At the ML-r2SCAN level, an isolated Ag solute atom in fcc Zn shows a solution energy relative to the elemental solute of 0.24 eV. At the ML-HSE06 level, trigonal RaCa₃Be₂Cd₆Sb₈ (P3̄m1) shows a predicted VBM–CBM gap of 0.66 eV.